4H-SiC/a-Ge₀.₇Zr₀.₃O₂ interface; ML-r²SCAN with hybrid band edges (remark: a learned potential made the glass; this method failed a lab check); conduction band offset (barrier for electrons): 0.4 eV